melt-quenched amorphous B-Fe-Si (41 at.% Fe and 17 at.% Si, balance B) / ML-r²SCAN (remark: a learned potential made the glass) / density: 6.0 g/cm³
melt-quenched amorphous Te-As-Si-Ge (38 at.% As, 17 at.% Si and 5 at.% Ge, balance Te) / ML-r2SCAN+rVV10 (remark: a learned potential made the glass) / density: 4.7 g/cm³
melt-quenched amorphous BBaYON (37.7 at.% B, 6.9 at.% Ba, 1.4 at.% Y, 30.8 at.% O and 23.2 at.% N) / ML-r2SCAN+rVV10 (remark: a learned potential made the glass) / density: 3.0 g/cm³
amorphous Se73W27 oxide / ML-r2SCAN+rVV10 (remark: a learned potential made the glass) / density: 4.8 g/cm³
melt-quenched amorphous indium germanium phosphorus oxide (Ge/(In+Ge+P) = 0.34, P/(In+Ge+P) = 0.23) / ML-r2SCAN+rVV10 (remark: a learned potential made the glass) / density: 4.9 g/cm³
melt-quenched amorphous zirconium scandium oxide (Zr0.87Sc0.13O1.935) / ML-r2SCAN+rVV10 (remark: a learned potential made the glass) / density: 5.3 g/cm³
amorphous Y71Mo24W5 oxide / ML-r2SCAN+rVV10 (remark: a learned potential made the glass) / density: 5.5 g/cm³
amorphous Si44Au38La18 oxide / ML-r2SCAN+rVV10 (remark: a learned potential made the glass) / density: 5.6 g/cm³